Estimates, from a fitted model

# ML-estimated bulk modulus K [gigapascals]
Al₀.₈Co₆.₃₂W₀.₈₆₂₄Br₀.₀₁₇₆, 210
NaCo(NO₂)₃, 30
SrSiSb₂, 41
Re₀.₄Mo₀.₆B₂ [R3̄m, No. 166], 320
In₃H₅CO₈, 71
TlTaOBr4 [C2], 18
Ni0.95Mg0.05F2, 120
CaMgS2O8 [R-3], 58
Zn₁₀Al₇, 80
Co(CN)2, 46
caesium tribromide (CsBr₃), 7.3
MoNi, 240
NiH₂S₂O₈, 45
GaC₂N, 190
SrB, 38
Sb₁₆Se₂₁O₃, 32
SmMn, 47
NiRb₂, 9
B₆S, 180
Ge₀.₈₈Ga₀.₁₂Te, 37
NiPdS₂, 110
Nb5Ge4, 180
CuEu₂S₃, 68
Zr₂Ru₃Bi₂, 150